Estimated by a model fitted to DFT

- SiC, Si-site In with an adjacent Si vacancy in charge state -2, 3C: ML-estimated r2SCAN diffusion barrier 4.13 eV
- quartz-type GeO2, 0 state of the Se_O-V_O pair: ML-predicted r2SCAN activation energy for migration 3.39 eV
- In2O3, Sr_int carrying total charge +2, bixbyite: estimated HSE06 migration enthalpy 1.62 eV
- Al2O3, Zr_int, q = 0, θ-phase: ML-estimated r2SCAN migration barrier 0.84 eV
- Y3Al5O12 in Ia-3d, W interstitial [0], garnet: ML-predicted r2SCAN migration barrier 1.22 eV
- Si2N2O in Cmc21, interstitial Mn in charge state +2, orthorhombic: surrogate r2SCAN migration barrier 0.44 eV
- fluorite CaF2, interstitially diffusing Ga carrying total charge +3: ML-r2SCAN hopping barrier for long-range diffusion 2.07 eV
- BAs, substitutional Mo on the B sublattice diffusing with a B vacancy with charge +1, zinc-blende: ML-r2SCAN activation energy for migration 3.98 eV
- TiO2, Si interstitial with charge +2, anatase: ML-predicted HSE06 energy barrier for diffusion (excluding formation) 1.31 eV
- Si in Fd-3m, Al(i) with charge -1, diamond-cubic: ML-r2SCAN migration enthalpy 1.03 eV
- Sc2O3 in Ia-3, W in interstitial configuration in the +2 charge state, bixbyite: ML-r2SCAN energy barrier for diffusion (excluding formation) 2.31 eV